{"formula": "Ti6CrS2", "sg": "P-62m", "xc": "ML-r2SCAN", "volume [Å³/atom]": 14.9}
{"formula": "NbI3Al4", "sg": "I4/mmm", "xc": "ML-r2SCAN", "volume [Å³/atom]": 28.2}
{"formula": "tetragonal W-Fe compound W₂Fe", "sg": "I4/mmm, No. 139", "xc": "ML-r2SCAN", "volume [Å³/atom]": 14.5}
{"formula": "cubic Tb-Ag-Zn compound TbAg₂Zn", "sg": "Fm-3m, No. 225", "xc": "ML-r2SCAN", "volume [Å³/atom]": 19.6}